Estimated by a model fitted to DFT

ML-HSE06 gives an interstitial Ge atom immediately neighbouring an extra K atom between lattice sites in α-quartz GeO2 (P3121) a binding energy of the neutral pair of 1.52 eV.
surrogate HSE06 predicts that the first-neighbour pair formed by an empty S lattice site and Fe on the Mo sublattice in bulk 2H-MoS2 has a E_B (neutral) of 0.09 eV.
ML-predicted HSE06 predicts that a complex of beryllium at a zinc site and interstitial nitrogen in wurtzite ZnO has a binding energy of the complex formed via Be_Zn(0) + N_i(+2) → Be_Zn–N_i(+2) of 1.11 eV.
ML-predicted HSE06 gives Be on Si's site next to I on Si's site in 4H-SiC a stabilization energy of the pair in Be_Si(-2) + I_Si(+1) → Be_Si–I_Si(-1) of 1.39 eV.
ML-HSE06 predicts that hafnium at a boron site paired with yttrium substituting for boron in cubic BAs (F-43m) has a binding energy of the complex formed via Hf_B(+1) + Y_B(0) → Hf_B–Y_B(+1) of 0.08 eV.
ML-estimated HSE gives a complex of a vanadium interstitial defect and Zn incorporated on the Ga sublattice in AsGa a binding energy (positive if they attract) (Zn_Ga(-1) + vanadium_i(+1) → Zn_Ga–vanadium_i(0)) of 0.51 eV.
ML-predicted HSE06 predicts that a complex of carbon at an oxygen site and titanium substituting for hafnium in zircon-type HfSiO4 has a pair binding energy for a Fermi level at mid-gap of 0.82 eV.
estimated HSE06 gives Sc replacing an Al atom beside Hf replacing an Al atom in theta-Al2O3 (C2/m) a neutral complex dissociation energy of 0.33 eV.
ML-estimated HSE06 predicts that interstitial C adjacent to Cu at a site normally held by Ge in SiGe, ordered as zinc blende (the real alloy is random) has a fixed-charge binding energy (q = -2) of 1.13 eV.
ML-predicted HSE06 predicts that a H atom at an interstitial site beside Mg replacing a Cd atom in zinc-blende CdTe has a binding energy (Fermi level at mid-gap) of 0.17 eV.
surrogate HSE06 gives a nearest-neighbor pair of a lithium atom at an interstitial site and indium in place of one gallium atom in beta-Ga2O3 (C2/m) a fixed-charge binding energy (q = +1) of 0.03 eV.
ML-predicted HSE06 gives the first-neighbour pair formed by S at a site normally held by N and a single Ti atom replacing Si in beta-Si3N4 a binding energy (positive if they attract) (Fermi level at mid-gap) of 0.56 eV.
ML-HSE06 gives Ti at a site normally held by Hf and Fe occupying one Hf site on neighbouring sites in Hf0.5Zr0.5O2 in hafnia's polar orthorhombic form, with Hf and Zr in alternate (001) planes a charge-conserving binding energy for Fe_Hf(0) + Ti_Hf(0) → Fe_Hf–Ti_Hf(0) of 0.16 eV.
ML-predicted HSE06 hybrid DFT predicts that Sr on Zr's site next to interstitial vanadium (V, which isn't a vacancy) in monoclinic ZrO2 (P21/c) has a binding energy (positive if they attract) (Sr_Zr(-2) + vanadium_i(+2) → Sr_Zr–vanadium_i(0)) of 1.19 eV.
estimated HSE06 predicts that a nearest-neighbor pair of Si on the In site and Ga substituting for O in bixbyite In2O3 has a fixed-charge binding energy (q = +2) of 1.29 eV.
ML-predicted HSE06 predicts that the Ge_Si substitutional defect immediately neighbouring the V_Si defect in diamond cubic Si (Fd-3m) has a binding energy for Ge_Si(0) + v_Si(0) → Ge_Si–v_Si(0) of 0.43 eV.